A fitted model's guesses for possibly hypothetical materials (not first-principles results):

ML-DFT-HSE06 gives Li3BrCl2 (space group Fdd2) an estimated band gap of 6.68 eV. ML-DFT-r2SCAN predicts that amorphous Ni41Fe24P23Zr12 (remark: a learned potential made the glass; the modulus is about 15% above a fully relaxed glass's) has a Young's modulus of 133 GPa. ML-r²SCAN with HSE06 band edges predicts that barium on the magnesium site in barium magnesium arsenide (BaMg2As2) (space group P6/m, #175) (at the allowed chemical potentials that minimize its formation energy) (remark: further charges may be stable) has a formation energy with Fermi level in mid gap of 1.65 eV. ML-DFT-r2SCAN gives Ca2Rh5SiB2 (space group P4/mbm, #127) an energy of formation of -0.74 eV per atom. ML-DFT-r2SCAN predicts that a neutral Ge vacancy in Ti2IrCuGe2 (space group I-42d) (Ge-rich) has a defect formation energy of 3.84 eV. ML-r²SCAN+rVV10 with HSE06 band edges predicts that Ba2NF (0001) with a Bi4O7 (010) overlayer has a valence offset (film less substrate) of -1.40 eV. ML-HSE06 + SOC gives Hg0.4375Mg0.5625S/In0.5Ga0.5P on Hg0.4375Mg0.5625S(110) (remark: this method failed a lab check) a hole barrier from the first layer into the second of -1.04 eV. ML-DFT-r2SCAN gives TiNiBi2 (space group Pmna) a mean linear thermal expansion at 300 K of 16.6 ppm/K. ML-DFT-r2SCAN gives cadmium iron oxide (CdFe2O4) (space group Pnma, #62) (300 K) an isotopically pure lattice thermal conductivity of 4.2 W/(m K). ML-HSE06 + SOC predicts that AlAs0.5P0.5/In0.0625Ga0.9375As0.0625P0.9375 on GaAs(001) (remark: this method failed a lab check) has a hole barrier from the first layer into the second of -0.46 eV. ML-DFT-r2SCAN predicts that a stack with a mixed oxide of germanium (50%) and carbon (50%) between amorphous SiO2 and amorphous HfO2 at a coverage of 3.6×10¹⁴ cations/cm² (remark: a learned potential made the glass; this method failed a lab check; the HfO2 is largely crystalline) has a threshold shift of -0.320 V. ML-DFT-r2SCAN gives amorphous Ni63Ba24Zr13 oxide (remark: a learned potential made the glass) a static dielectric constant of 14.2. ML-DFT-r2SCAN gives zinc rhenium oxide (Zn5Re2O12) (space group C2/m, #12) a hole mass of 2.93 m_e. ML-DFT-r2SCAN gives amorphous Cr43Al28Ge23P6 oxide (remark: a learned potential made the glass) a static dielectric constant of 8.3. ML-r²SCAN+rVV10 predicts that the (001) surface of Ba3Au3Zn (space group Cmcm) has a surface energy of 0.62 J/m². an ML model of a dielectric-dependent hybrid + SOC gives the interface of β-(AlxGa1−x)2O3 (x = 0.625) with β-(AlxGa1−x)2O3 (x = 0.25), (001) orientation, at the in-plane lattice constant of β-Al0.75Ga1.25O3 (remark: this method failed a lab check) a hole barrier from the first layer into the second of -0.21 eV. an ML model of a learned potential predicts that amorphous As54Se46 has a density of 4.29 g/cm³. ML-r²SCAN+rVV10 predicts that Rb2PtCl6 (110) on ThCl4 (100) (remark: this method failed a lab check) has a work of separation of 0.25 J/m². ML-DFT-PBEsol gives Cs2Sb2O(SeO4)2 (space group P2_1/c, #14) an energy of formation of -1.30 eV per atom. ML-r²SCAN+rVV10 with HSE06 band edges gives the NaF (110)–Re (0001) interface an electron barrier of 3.28 eV. ML-DFT-r2SCAN gives the (112) surface of K8Ag8Bi7ScCl40 (space group P-1) a surface energy of 0.15 J/m². ML-r²SCAN+rVV10 gives LaBiB4Se12 (space group P-4, #81) (remark: without LO-TO splitting) a top optical phonon of 673 cm⁻¹. ML-DFT-HSE06 gives amorphous Mg26.7Y13.8Si4O55.5 (remark: a learned potential made the glass) an estimated gap with tail states of 4.78 eV. ML-DFT-r2SCAN predicts that Cs2In7CoBi5 intermetallic (space group R3m, #160) (remark: without LO-TO splitting) has a top optical phonon of 186 cm⁻¹.